Estimates for ideal, clean interfaces

[ML-estimated r2SCAN+rVV10] α-V3S(101) covered by cubic LaRu2(111): work of separation = 3.01 J/m²
[ML-estimated r2SCAN+rVV10] TiAl3-type NbGa3(001) covered by tetragonal CuMnAs(100): work of separation = 2.62 J/m²
[ML-estimated r2SCAN+rVV10] monoclinic Ga2O3(100) covered by cubic Fe3O4(100) (remark: this method failed a lab check: work of separation): work of separation = 1.57 J/m²
[ML-estimated r2SCAN+rVV10] triclinic HfZrO4(001) [baddeleyite (001)] covered by CsCl-type VTc(111) (remark: this method failed a lab check: work of separation): work of separation = 2.57 J/m²
[ML-estimated r2SCAN+rVV10] cubic CsCl(110) covered by Cu3Au-type HfIr3(110) (remark: this method failed a lab check: work of separation): work of separation = 1.22 J/m²
[ML-estimated r2SCAN+rVV10] hexagonal WSe2(0001) covered by trigonal Sc2C(0001) (remark: this method failed a lab check: work of separation): work of separation = 2.03 J/m²
[ML-estimated r2SCAN+rVV10] hexagonal SrAg5(11-21) covered by hexagonal Ho(0001): work of separation = 2.35 J/m²
[ML-estimated r2SCAN+rVV10] CdI2-type PdTe2(0001) covered by monoclinic TaSe3(10-1): work of separation = 0.3 J/m²
[ML-estimated r2SCAN+rVV10] Rh(001)/Pd2Si(10−11) (remark: this method has passed no lab check, and failed one on pairs that react): work of separation = 3.8 J/m²
[ML-estimated r2SCAN+rVV10] Pm-3m YbPd(110) on P6222 NbGe2(10-11): work of separation = 2.63 J/m²
[ML-estimated r2SCAN+rVV10] Ir(001)/Na2O(110) (remark: this method failed a lab check: a work of adhesion's change between two substrates): work of separation = 1.72 J/m²
[ML-estimated r2SCAN+rVV10] orthorhombic LaYO3(110) covered by CrB-type TaB(111) (remark: this method failed a lab check: work of separation): work of separation = 1.76 J/m²
[ML-estimated r2SCAN+rVV10] orthorhombic SiS2(100) covered by orthorhombic Cu3Sn(100) (remark: this method failed a lab check: work of separation): work of separation = 0.23 J/m²
[ML-estimated r2SCAN+rVV10] monoclinic HgCdO2(11-1) covered by face-centered cubic Au(110) (remark: this method failed a lab check: work of separation): work of separation = 1.11 J/m²
[ML-estimated r2SCAN+rVV10] tetragonal LaOF(100) covered by monoclinic Cu2SiS3(010): work of separation = 0.63 J/m²
[ML-estimated r2SCAN+rVV10] tetragonal HgCdTe2(100) [zincblende (110)] covered by trirutile-type MgTa2O6(101): work of separation = 0.37 J/m²
[ML-estimated r2SCAN+rVV10] I4/mmm VNi3(001) on Pnma GeS(100) (remark: this method failed a lab check: work of separation): work of separation = 2.51 J/m²
[ML-estimated r2SCAN+rVV10] tetragonal ZnGeP2(110) covered by orthorhombic CaTiO3(100): work of separation = 1.21 J/m²
[ML-estimated r2SCAN+rVV10] B2 TbZn(110) covered by cubic Pd3Sn(100): work of separation = 3.75 J/m²
[ML-estimated r2SCAN+rVV10] cubic CsH(100) covered by orthorhombic PtO2(100): work of separation = 1.53 J/m²
[ML-estimated r2SCAN+rVV10] orthorhombic Rh2O3(010) covered by B2 YbIn(110) (remark: this method failed a lab check: work of separation): work of separation = 3.7 J/m²
[ML-estimated r2SCAN+rVV10] orthorhombic KAuO2(010) covered by orthorhombic CaZrO3(010): work of separation = 0.52 J/m²
[ML-estimated r2SCAN+rVV10] K(110) on Ta2C(0001) (anti-CdI2 structure) (remark: this method has passed no lab check, and failed one on pairs that react): work of separation = 1.01 J/m²
[ML-estimated r2SCAN+rVV10] rhombohedral CdCN2(01-12) covered by face-centered cubic Th(110) (remark: this method failed a lab check: work of separation): work of separation = 1.54 J/m²